Compound & Functional & Remark & Interface separation energy [J m⁻²] \\
\hline
Al(111) on MgGa2O4(001) (spinel structure) & ML-r2SCAN+rVV10 & this method failed a lab check & 0.85 \\
Zn(0001) deposited on C-ended Ti3AlC(001) (antiperovskite type) & ML-r2SCAN+rVV10 & this method failed a lab check & 2.06 \\
Pt(001) deposited on TaN(110) (rock salt structure) & ML-r2SCAN+rVV10 & this method failed a lab check & 4.87 \\
Au(111) on Si-ended Ti3SiC2(0001) (312 MAX structure) & ML-r2SCAN+rVV10 & this method failed a lab check & 2.61 \\
Y(0001) deposited on Ta-ended TaN(0001) (tungsten carbide structure) & ML-r2SCAN+rVV10 & this method failed a lab check & 3.56 \\
Ta(110) deposited on Nb-ended NbB2(0001) (aluminium diboride type) & ML-r2SCAN+rVV10 & this method failed a lab check & 5.48 \\
Zr(0001) on BaWO4(101) (scheelite structure) & ML-r2SCAN+rVV10 & this method failed a lab check & 1.14 \\
Tl(0001) on Si-ended Mo5Si3(110) (W5Si3 structure) & ML-r2SCAN+rVV10 & this method failed a lab check & 1.24 \\
Re(0001) on Al-ended AlB2(0001) (aluminium diboride structure) & ML-r2SCAN+rVV10 & this method failed a lab check & 4.17 \\
Ag(001) on RuO2(110) (rutile structure) & ML-r2SCAN+rVV10 & this method failed a lab check & 1.51 \\
Pt(001) deposited on BaWO4(101) (scheelite type) & ML-r2SCAN+rVV10 & this method failed a lab check & 0.72 \\
In(101) deposited on Mg2SiO4(100) (olivine type) & ML-r2SCAN+rVV10 & this method failed a lab check & 0.68 \\